Estimates, from a fitted model

For each compound: ML-estimated total thermal conductivity [W/(m K)]; ML-estimated volume per atom [Å³]; ML-estimated heat of formation [eV/atom]
Ag₃P₃WO₁₂: 1.0, 13.16, -1.91
TlFe₂Se₂: 1.8, 20.9, -0.31
ZrIrAs: 5.4, 16.68, -1.04
SiBi₈S₆: 0.68, 26.7, -0.29
Ta₃Bi₂Se₆: 2.7, 23.9, -0.73
Er1.9B0.1BiO2: 13, 19.34, -2.75
Cs₈GeSe₆: 0.46, 41.3, -1.26
PtS6Ta3: 4.2, 17.97, -1.10
SrCaBiS3F: 1.0, 23.0, -2.00
K₂TiO₃: 2.3, 16.61, -2.69
Zn₀.₆₄Be₀.₃₆Se: 5.8, 20.5, -0.90
Sb2Mg3S6 (Cmcm): 1.5, 22.2, -1.01
K₂WS₄: 1.3, 28.1, -1.05
Ca₃MoN₄: 5.2, 16.10, -1.12
SiVNi₂: 12, 11.58, -0.45
Ce₄Tl₃S₈: 1.2, 27.6, -1.83
Ge₂Cl₂O₃: 2.9, 20.3, -1.59
Sc₀.₉₈Dy₀.₀₂BO₃: 18, 10.16, -3.37
AlTlTe₂: 0.61, 30.8, -0.52
MgSi₃: 12, 18.48, 0.00
LiNbSnO₅: 3.3, 11.93, -2.44
HfO₅: 3.1, 13.41, -1.85
As₃Al₂Ag₁₁S₁₆: 0.25, 21.6, -0.32
Ti1.007S1.5Te0.5: 2.7, 21.1, -1.30
NaSi₃As₄: 4.5, 23.2, -0.25
Ba₅P₃O₁₂F: 1.7, 16.16, -3.33
CsPrTm₂S₅: 1.0, 26.7, -2.24
MnTi₂O₅: 3.7, 11.51, -3.00
SbOF₃: 2.6, 13.81, -2.08
NaFe0.93Co0.07As (P4/nmm): 4.5, 18.43, -0.40
Zn₂Ge: 21, 17.98, -0.04
Zr₀.₈Ti₀.₂CoSb: 12, 18.27, -0.76